Estimated by a model fitted to DFT

ML-predicted r2SCAN+rVV10 run on Imm2 Cu2GeTe3(010) on P-3m1 SrMg2N2(10-11) (remark: this method failed a lab check: work of separation) finished: ideal work of separation = 0.67 J m-2
ML-predicted r2SCAN+rVV10 run on trigonal BeF₂(101̄1) with an orthorhombic ZrGe₂(001) overlayer (remark: this method failed a lab check: work of separation) finished: ideal work of separation = 0.64 J m-2
ML-predicted r2SCAN+rVV10 run on I-42d CuGaS2(101) on P-3m1 HfS2(0001) finished: ideal work of separation = 0.26 J m-2
ML-predicted r2SCAN+rVV10 run on rhombohedral LiPb(011̄2) with a cubic YZn(110) overlayer finished: ideal work of separation = 1.76 J m-2
ML-predicted r2SCAN+rVV10 run on R-3m Sb(0001) on Cmcm CsCuO(010) (remark: this method failed a lab check: work of separation) finished: ideal work of separation = 0.33 J m-2
ML-predicted r2SCAN+rVV10 run on cubic BP(100) with a cubic PbTe(110) overlayer finished: ideal work of separation = 0.85 J m-2
ML-predicted r2SCAN+rVV10 run on hexagonal Nb₃S₄(112̄0) with a cubic BaMoO₃(110) overlayer finished: ideal work of separation = 1.01 J m-2
ML-predicted r2SCAN+rVV10 run on hexagonal NbGe₂(101̄0) with a trigonal ZrTe₂(0001) overlayer finished: ideal work of separation = 1.1 J m-2
ML-predicted r2SCAN+rVV10 run on cubic Ag(100) with a tetragonal W₂B(211) overlayer finished: ideal work of separation = 2.69 J m-2
ML-predicted r2SCAN+rVV10 run on Pm-3m TmAu(100) on R-3m Sb(01-15) finished: ideal work of separation = 2.11 J m-2
ML-predicted r2SCAN+rVV10 run on cubic TmIn₃(100) with a cubic NbC(100) overlayer finished: ideal work of separation = 2.21 J m-2
ML-predicted r2SCAN+rVV10 run on cubic Pd₁₆S₇(110) with a cubic TaN(100) overlayer finished: ideal work of separation = 2.53 J m-2
ML-predicted r2SCAN+rVV10 run on Pm-3m LaPb3(100) on Cmc21 Rb2Se3(010) (remark: this method failed a lab check: work of separation) finished: ideal work of separation = 0.99 J m-2
ML-predicted r2SCAN+rVV10 run on cubic Ni₃Si(100) with a tetragonal CuMnAs(001) overlayer finished: ideal work of separation = 4.21 J m-2
ML-predicted r2SCAN+rVV10 run on tetragonal Ta₂Si(101) with an orthorhombic NiSi(001) overlayer finished: ideal work of separation = 3.74 J m-2
ML-predicted r2SCAN+rVV10 run on Pm-3m TmTl(100) on P-421c Pd4S(110) finished: ideal work of separation = 4.31 J m-2
ML-predicted r2SCAN+rVV10 run on cubic ScPt(110) with a cubic YbIn(111) overlayer finished: ideal work of separation = 2.22 J m-2
ML-predicted r2SCAN+rVV10 run on cubic SrTl(111) with a tetragonal TaO₂(101) overlayer finished: ideal work of separation = 1.51 J m-2
ML-predicted r2SCAN+rVV10 run on Fd-3m SrPd2(100) on P63/mmc Tm(10-10) finished: ideal work of separation = 3.04 J m-2
ML-predicted r2SCAN+rVV10 run on R-3m SrCN2(01-12) on F-43m AlAs(100) finished: ideal work of separation = 1.08 J m-2
ML-predicted r2SCAN+rVV10 run on rhombohedral NiCl₂(0001) with a cubic SrMg(111) overlayer (remark: this method failed a lab check: work of separation) finished: ideal work of separation = 0.47 J m-2
ML-predicted r2SCAN+rVV10 run on hexagonal Pt₂B(0001) with a cubic Ca(100) overlayer finished: ideal work of separation = 2.94 J m-2
ML-predicted r2SCAN+rVV10 run on monoclinic SrGa₄O₇(100) with an orthorhombic ThSe₂(101) overlayer finished: ideal work of separation = 1.25 J m-2
ML-predicted r2SCAN+rVV10 run on rhombohedral RbNdSe₂(101̄4) with a tetragonal CoPt(101) overlayer (remark: this method failed a lab check: work of separation) finished: ideal work of separation = 1.22 J m-2
ML-predicted r2SCAN+rVV10 run on orthorhombic Sr₂Nb₂O₇(010) with a rhombohedral NaInS₂(101̄4) overlayer finished: ideal work of separation = 0.67 J m-2
ML-predicted r2SCAN+rVV10 run on cubic TmIn₃(111) with a cubic V₃Ge(111) overlayer finished: ideal work of separation = 3.07 J m-2
ML-predicted r2SCAN+rVV10 run on Pnma NiSi(011) on Pnma IrGe(001) finished: ideal work of separation = 2.82 J m-2
ML-predicted r2SCAN+rVV10 run on Pm-3m SrHg(111) on I4/mmm In(001) finished: ideal work of separation = 1.53 J m-2
ML-predicted r2SCAN+rVV10 run on orthorhombic Nb₂C(100) with a tetragonal TiAl₃(112) overlayer finished: ideal work of separation = 3.32 J m-2
ML-predicted r2SCAN+rVV10 run on cubic ZrO₂(111) with a hexagonal Ho(0001) overlayer (remark: this method failed a lab check: work of separation) finished: ideal work of separation = 2.26 J m-2
ML-predicted r2SCAN+rVV10 run on hexagonal Co(0001) with a hexagonal Ni₃N(112̄1) overlayer finished: ideal work of separation = 3.95 J m-2
ML-predicted r2SCAN+rVV10 run on tetragonal ZnAl₂Te₄(100) with an orthorhombic NbB(010) overlayer (remark: this method failed a lab check: work of separation) finished: ideal work of separation = 1.68 J m-2